crystal	symmetry	functional	reflectance below the gap
monoclinic Ag3 F7 Sn1	Cm, monoclinic	ML-HSE06	0.057
tetragonal Cl3 Mn1 Rb1	P4/mbm, tetragonal	ML-HSE06	0.07
monoclinic Li12 Nb3 O16 V1	Cm, monoclinic	ML-r2SCAN	0.11
orthorhombic O8 P1 Se2 Y1	Cmce, orthorhombic	ML-HSE06	0.07
Sr2ScAlS5	Cmc21	ML-r2SCAN	0.15
monoclinic Bi6 Cr2 O16 Ti1	C2, monoclinic	ML-HSE06	0.16
monoclinic As1 Ba6 Sb3	P2$_1$/c, monoclinic	ML-r²SCAN and r²SCAN+rVV10	0.22
H2SbP	I-42d	ML-r²SCAN and r²SCAN+rVV10	0.23
orthorhombic Lu1 O3 Rh1	Pca2$_1$, orthorhombic	ML-r2SCAN	0.23
triclinic As6 O11 Sr2	P1, triclinic	ML-HSE06	0.09
hexagonal H4 Hf1 La4 O12 Si3	P$\bar{6}$2c, hexagonal	ML-HSE06	0.09
trigonal Ba1 Ir1 O6 Te1	P312, trigonal	ML-r²SCAN and HSE06	0.11